Neither calculated nor measured, every value below is a machine-learned model's estimate of what the named method would find. Some random noise has been added.

The ML-predicted r2SCAN meta-GGA segregation energy per dopant atom for P on the Si sublattice at an interface site in the ZrIr₃/SiGe(100) stack (remark: an idealized interface) is about -1.0 eV.
The Eb (neutral defects, energy cost of separating the pair) for Ag on Si's site next to W on Si's site in diamond cubic Si (Fd-3m), according to ML-predicted HSE06 hybrid DFT, is about 0.79 eV.
The table lists the ML-predicted r2SCAN meta-GGA impurity-modified work of separation for In(101) on tetragonal zirconia-structured HfO₂(101) with 1.2e15 atoms/cm² of F between them (remark: not checked against measurements) as 1.2 J/m^2.
[ML-predicted HSE06 hybrid DFT] The pairing energy (neutral pair from neutral constituents, energy cost of separating the pair) for nickel in an interstitial position adjacent to nickel replacing hafnium in monoclinic HfO2 (P21/c) is 5.1 eV.
Evaluating the E$_{bind}$ (neutral defects, positive = bound) for Pt on Si's site next to Pt on Si's site in diamond cubic Si (Fd-3m) with ML-predicted HSE06 hybrid DFT gives 0.3 eV.
Entry for the CuAu(101)/rock salt-structured TaN(110) interface after the addition of a sheet density of 6.1e14 Cl atoms per cm² (remark: this method has passed no lab check, and failed one on pairs that react): ML-predicted r2SCAN+rVV10 interfacial work of separation = 0.3 J/m^2.
With the ML-predicted r2SCAN meta-GGA functional, the segregation energy (best interface site versus semiconductor bulk, negative values favour pile-up) for YH₂ on Si(100) with Bi occupying one Si site at the interface (remark: an idealized interface) works out to about -1.24 eV.
Going by ML-predicted HSE06 hybrid DFT, the pair binding energy (neutral defects, isolated defects minus complex) for a pair made of Ge-site O and Li at an interstitial site in zinc-blende Si<sub>0.5</sub>Ge<sub>0.5</sub> (modeled as an ordered alloy) should be 1.1 eV.
For the relaxed interfacial work of separation for C-terminated W₂C(110) coated with Sb(0001), with a sheet density of 3.3e14 O atoms per cm² at the boundary (remark: not checked against measurements), the ML-predicted r2SCAN meta-GGA value is about 0.7 J/m^2.
With the ML-predicted HSE06 hybrid DFT functional, the E_bind for neutral pair from neutral constituents (positive means attraction) for As on Si's site next to Cu on Si's site in zinc-blende SiGe (F-43m, an ordered alloy) works out to about 1.3 eV.
ML-predicted r2SCAN+rVV10 puts the relaxed work of separation for an interface holding B at 6.5 atoms per nm² between Cd(0001) and YTaO₄(1̄11) (remark: this method failed a lab check: a work of adhesion's change between two substrates) at about 0.7 J/m^2.
Using ML-predicted r2SCAN meta-GGA, we find that the segregation energy (negative when the best interface site is more stable than a site inside the semiconductor) for Mg substituting for Si placed at the YGe-on-SiGe(100) interface (remark: an idealized interface) is -1.10 eV.
ML-predicted HSE06 hybrid DFT puts the pair binding energy for neutral defects (positive means attraction) for a Na–F defect pair (Na_Ge–F_i) in zincblende SiGe (ordered alloy structure) at 2.5 eV.
